Estimates, from a fitted model

Gd2GeO5 is described by an ML-estimated formation enthalpy of -3.21 eV/atom.